ML-r²SCAN+rVV10 predicts that HgNiSe$_2$ [P$\bar{3}$m1] has an unscreened plasma frequency of 2.8 eV.

ML-r²SCAN predicts that a-HfO$_2$ covered by OsCd (remark: a learned potential made the glass) has a W$_{sep}$ (unrelaxed) of 0.7 J/m².

ML-r²SCAN predicts that CaTiO$_3$(0001) surface [R$\bar{3}$] has a surface energy of 0.9 J/m².

ML-r²SCAN+rVV10 with HSE06 band edges predicts that the CsAu(110)/AgGaTe$_2$(101) heterojunction has a ΔE$_v$ (film relative to the substrate) of 0.0 eV.

ML-r²SCAN+rVV10 predicts that Fm-3m LaBi(100) on R-3c LaAlO3(01-12) (remark: this method failed a lab check) has a work of separation (WoS) of 1.0 J/m².

ML-HSE06 on a learned potential's paths gives interstitial S (S$_{\mathrm{i}}$) diffusion in MgBeS$_2$ [Pmc2$_1$] (path: the easiest) a barrier height for migration of 0.5 eV.

ML-HSE06 gives Se$_{\mathrm{P}}$ in BIn$_4$P$_5$ [Imm2] (remark: further charges may be stable) a (0/1−) thermodynamic transition level above the valence band edge of 1.6 eV.

ML-r²SCAN+rVV10 predicts that ZrSi$_2$(001)/HfAl$_2$(021) (Cmcm) (remark: this method failed a lab check) has a work of separation (WoS) of 2.8 J/m².

ML-evGW0 gives GaSi [P3112] a predicted band gap of 0.9 eV.

ML-r²SCAN predicts that HfAlCN [P3m1] has a r2SCAN high-frequency relative permittivity of 9.

ML-r²SCAN+rVV10 predicts that the ZrSiTe–WSSe monolayer (S side down) interface has a W$_{ad}$ (unrelaxed) of 0.3 J/m².

ML-r²SCAN+rVV10 predicts that SnCo2Bi2 [P-1] has an E$_{form}$ of 0.2 eV per atom.